Learned estimates of DFT results for possibly hypothetical materials:

compound  symmetry  system  method  remark  result
VRh3(100) (Pm-3m)/CdO(100) (Fm-3m) interface  -  -  ML-r²SCAN+rVV10 with HSE06 band edges  this method failed a lab check  barrier height Φ_Bn -1.07 eV
SrPdIn4  C2/c  (100) surface  ML-r²SCAN  -  work function φ 3.72 eV
ML GeSe contacted by NiSi2(110)  -  -  ML-r²SCAN+rVV10 with HSE06 band edges  this method failed a lab check  barrier height Φ_Bn 1.09 eV
Sr2Pt3InSn4  P-4m2  -  ML-r²SCAN  -  formation energy -0.75 eV per atom
Na4Ta2ReBr18  P-4m2  -  ML-r²SCAN+rVV10  -  formation energy -1.14 eV per atom
ScNb2Si2  P4/mbm  -  ML-r²SCAN  -  formation energy -0.78 eV per atom
zirconium  P6/mmm  Al as a dilute alloying solute  ML-r²SCAN  -  solution enthalpy referenced to the pure solute element -0.75 eV
BaMgMnS3  Cmcm  -  ML-r²SCAN  -  electron effective mass m* 0.70 m0
LaYInCuTe4  P1  vacancy-mediated Cu self-diffusion, ion charge: 1, path: the easiest  ML-HSE06 on a learned potential's paths  -  diffusion energy barrier 0.93 eV
LaMgGaTe4  I-4  -  ML-r²SCAN+rVV10  without LO-TO splitting  top zone-centre optical mode 243 cm⁻¹
LaCu3Al2Nb2O12  Pn-3  -  ML-r²SCAN  -  bulk elastic modulus 225 GPa
trinickel silicide  I4/mmm  -  ML-r²SCAN  -  estimated E_gap 0.00 eV
GdScO3  P63/mmc  (10-13) surface, from the bulk band edges  ML-r²SCAN  -  E_vac − E_VBM 5.56 eV
CdZnTe2(001) (P-4m2) [zincblende (100)]/Au(100) (Fm-3m) interface  -  -  ML-r²SCAN+rVV10  this method failed a lab check  work of separation per unit area 1.27 J m⁻²
Ta2Lu6Ti  P-1  -  ML-r²SCAN  -  Drude plasma frequency 1.97 eV
Li in Co at 500 K  -  -  ML-r²SCAN  -  free energy of solute segregation to grain boundaries -0.25 eV